Estimates, from a fitted model

compound | ML-estimated optical refractive index
Ba₃(YO₃)₂ (Pnnm) is 1.9
CaSe0.06S1.94O7 is 1.5
(NH4)2SiBr6 is 1.7
BaHCNO₅ is 1.6
Rb₂CaSe₂O₈ is 1.6
K₂NaYbCl₆ is 1.5
SrCa₂V₂H₄O₁₀ is 1.8
AgH₆ClO₇ is 1.5